Calculated results with some random noise added

With approximate HSE06, we obtain for Al_{Ga}–Va_{O} in β-gallia (remark: Al_Ga–v_O(+2) has rearranged away from the named sites) a binding energy E_b (Al_{Ga}[0] + Va_{O}[2+] → (Al_{Ga}–Va_{O})[2+], positive = bound) of 0.07 eV. Calculations on Al_{Si}–Ga_{Si} in diamond cubic silicon [Fd-3m] with approximate HSE06 yield a binding energy E_b (Al_{Si}[-] + Ga_{Si}[-] + 2 h⁺ → (Al_{Si}–Ga_{Si})[0], positive = bound) of 0.7 eV. With approximate HSE06, we obtain for B on C's site next to a vacancy of Si in 4H-SiC [P63mc] (remark: B_C–v_Si(-2) can rearrange into a lower defect; B_C–v_Si can rearrange into a lower defect; v_Si can rearrange into a lower defect) a binding energy E_b (B_{C}[-] + Va_{Si}[-] → (B_{C}–Va_{Si})[2-], positive = bound) of 0.58 eV. Calculations on Mg on Si's site next to interstitial Cu in α-quartz SiO2 [P3221] with approximate HSE06 (remark: Mg_Si–Cu_i(0) can rearrange into a lower defect; Mg_Si–Cu_i can rearrange into a lower defect; the host may rearrange around Mg_Si(0)) yield a binding energy E_b (neutral pair from neutral constituents, positive = bound) of 8.42 eV.